Approximate values: calculated results with some random noise added.

This section concerns migration of the Co interstitial in monoclinic HfO2 (neutral, unpaired electrons: 1), whose migration barrier (within the (1 0 0) plane) in approximate r2SCAN is about 1.9 eV.
The approximate HSE06 functional places the migration barrier (in all three dimensions) for In migration by the vacancy mechanism in C (Fd-3m, diamond-cubic, on C's site, paired with a vacancy of C, charge +1) (remark: At the highest saddle the closed shell isn't the lowest electronic state) at 11.4 eV.
Approximate r2SCAN | diffusion of the Ge(Si)-Vac(Si) complex in 3C-SiC (-1 charge state, unpaired electrons: 3) (remark: If the spin changes on the way, to 1 unpaired electrons, the barrier in r2SCAN could be as low as 3.52 eV; If the spin changes on the way, to 1 unpaired electrons, the barrier in HSE06 could be as low as 3.47 eV) | top of the highest hop in which the guest moves | 4.09 eV
Approximate r2SCAN+rVV10 with HSE06 band edges predicts the valence offset (film less substrate) for F-43m AlAs(110) on P21/c Ba3As14(010) to be -0.09 eV.
Approximate HSE06 | the Mg(C)-Mg(C) complex in cubic diamond (C) (remark: Mg_C–Mg_C(+2) is lower with its parts further apart; Mg_C–Mg_C(+2) may not be converged; a lower state of Mg_C–Mg_C(+2) may be missing) | transition level above valence band (+2/-2) | about 0.96 eV
Checked the approximate HSE06 metastable transition level below conduction band (+2/+1) for F on O's site next to Si on La's site in hexagonal La2O3 (P-3m1) and got 0.78 eV.
This section concerns the Cl(C)-N(C) complex in 4H-SiC (remark: Cl_C–N_C(+4) may not be converged), whose lowest energy found relative to the nearest pair (charge +4, 4.36 Å apart) in approximate r2SCAN is -0.06 eV.
Method: approximate r2SCAN+rVV10 with HSE06 band edges; property: conduction offset (film less substrate); structure: cubic Si(111) deposited on ε-GaSe(0001); value: about -0.8 eV.
